Machine-learning estimates, not calculations

Calculations on a pair made of Ba replacing Y and Zr replacing Y in C-type yttria with estimated HSE06 hybrid DFT yield a binding energy of the complex for Ba(Y)^{-} + Zr(Y)^{0} -> (Ba(Y)–Zr(Y))^{-} (energy released on pairing) of 0.21 eV. With ML-r2SCAN meta-GGA, we obtain for Zr interstitial migration in rhombohedral yttrium oxyfluoride (charge state +4) a migration barrier of 2.32 eV. With ML-estimated HSE06 hybrid DFT, we obtain for a pair made of Cd replacing Zr and La replacing Hf in monoclinic ordered Hf0.5Zr0.5O2 (space group Pc) (ordered alloy) (remark: shallow levels aren't counted) a (2+/+) thermodynamic transition level above the valence band edge of 0.26 eV. Calculations on migration of the As(Ta)–V(Ta) pair in WC-type tantalum mononitride with ML-r2SCAN meta-GGA yield a migration barrier of 3.2 eV. With estimated HSE06 hybrid DFT, we obtain for B on Al's site next to Sn on Al's site in alpha-Al2O3 (space group R-3c) a binding energy of the complex for B(Al)^{+} + Sn(Al)^{+} -> (B(Al)–Sn(Al))^{2+} (energy released on pairing) of -0.03 eV. With estimated r2SCAN meta-GGA, we obtain for migration of the S(F)–V(F) pair in fluorite-type calcium fluoride (charge state 0) a migration barrier of 1.76 eV. Calculations on a pair made of a substitutional Mg atom and H in an interstitial position in diamond cubic silicon (space group Fd-3m) with ML-estimated HSE06 hybrid DFT yield a binding energy of the complex for Fermi level at the valence band maximum (energy released on pairing) of 1.18 eV. Calculations on Zr interstitial migration in rhombohedral LAO (charge state +4) with estimated r2SCAN meta-GGA yield a migration barrier of 2.89 eV. With ML-HSE06 hybrid DFT, we obtain for Ge migration by the interstitial mechanism in AlN (space group P63mc) (wurtzite, charge +2) a migration barrier of 1.06 eV. With surrogate HSE06 hybrid DFT, we obtain for a pair made of Si replacing Zn and F in an interstitial position in B4 zinc(II) oxide a binding energy of the complex for neutral pair from neutral constituents (energy released on pairing) of 3 eV. Calculations on Pt interstitial migration in orthorhombic yttrium trifluoride (charge state +4) with ML-predicted HSE06 hybrid DFT yield a migration barrier of 2.34 eV. Calculations on a pair made of Mo replacing Ga and Si replacing Ga in wurtzite gallium(III) nitride with ML-estimated HSE06 hybrid DFT yield a binding energy of the complex for Mo(Ga)^{0} + Si(Ga)^{+} + e⁻ -> (Mo(Ga)–Si(Ga))^{0} (energy released on pairing) of 0.17 eV. Calculations on P interstitial migration in zincblende aluminum arsenide (charge state 0) with ML-r2SCAN meta-GGA yield a migration barrier of 1.02 eV. Calculations on Ta migration by the vacancy mechanism in SiC (space group F-43m) (3C, on Si's site, paired with a vacancy of Si, charge -1) with ML-r2SCAN meta-GGA yield a migration barrier of 4.32 eV. With ML-predicted HSE06 hybrid DFT, we obtain for a pair made of Mg replacing Sc and Mn in an interstitial position in cubic scandia (remark: shallow levels aren't counted) a (0/-) thermodynamic transition level above the valence band edge of 4.25 eV. With surrogate r2SCAN meta-GGA, we obtain for Pt interstitial migration in zincblende boron nitride (charge state +1) a migration barrier of 1.58 eV.